Machine-learning estimates for real and hypothetical materials (not simulated directly)

KIn$_{2}$O$_{3}$ in #139 / ML-DFT (r2SCAN) / static k value 11.0